crystal; space group; system; theory; remark; result
orthorhombic B2C3Ca2Mn3W; Fdd2, #43; -; ML-DFT-r2SCAN; -; shear sound velocity 3.62 km s⁻¹
trigonal NaNb2Se4 (sodium niobium selenide); P-3m1, #164; -; ML-r2SCAN+rVV10; -; total magnetic moment per atom 0.000 μ_B/atom
hexagonal SrPdZn intermetallic; P-6m2, #187; -; ML-DFT-r2SCAN; -; minimum plasma energy ħω_p 4.36 eV
orthorhombic Sr2GaAlSe5 (strontium gallium aluminum selenide); Cmc21, #36; arsenic on the selenium site (As_Se), in the growth limit that most favours this defect; ML-r2SCAN+rVV10 with HSE06 band edges; further charges may be stable; energy of formation for net charge +2 with the electron chemical potential at the VBM 0.51 eV
orthorhombic Ba2TlAlS5 (barium thallium aluminum sulfide); Cmc21, #36; -; ML-r2SCAN+rVV10 shifted to the HSE06 gap; -; Abbe number V_d 9.6
monoclinic AgB2F8Pt; C2/m, #12; -; ML-r2SCAN shifted to the HSE06 gap; -; birefringence in the long-wavelength limit 0.047
GaCo3Al2; P-3m1; -; ML-revTPSS; -; magnitude of the spin polarization at the Fermi level 5.4 %
rhombohedral CeNa8O24Sc4Th3; R-3, #148; -; ML-DFT-r2SCAN; -; in-plane (ab) hole effective mass 7.9 m_0
orthorhombic Mg12In3Ni2Rh intermetallic; Pmn21, #31; -; ML-DFT-r2SCAN; -; ε_1 at 633 nm -15.6
triclinic Br3H3Hg3I10La4; P1, #1; -; ML-r2SCAN+rVV10; -; predicted ∂E_g/∂(ln V) 1.93 eV
kesterite Ag2ZnSiSe4; -; Sm substitutional on Ag, in the growth that favours it most; ML-r2SCAN with HSE06 band edges; further charges may be stable; energy of formation for net charge 0 with the electron chemical potential at the VBM 3.46 eV
monoclinic Ca2Cu7Al3 intermetallic; P2/m, #10; -; ML-DFT-r2SCAN; -; interband contribution to ε_2 at 1.25 eV 15.0
monoclinic C4CeMg2Ru11Ta3; C2/m, #12; -; ML-DFT-r2SCAN; -; C_abs/V of a small sphere in water (400–700 nm) 8.95 μm²/μm³
cubic Y4C3 (yttrium carbide); I-43d, #220; -; ML-DFT-r2SCAN; -; electron Fröhlich coupling constant 0.63
monoclinic CsInO2; P21/m, #11; -; ML-DFT-r2SCAN; -; specific heat at constant volume at 298 K 0.307 kJ/(kg K)
hexagonal Sr15Mg3Al4Zn7 intermetallic; P63mc, #186; -; ML-DFT-r2SCAN; -; optical reflectivity R at 633 nm 62.0 %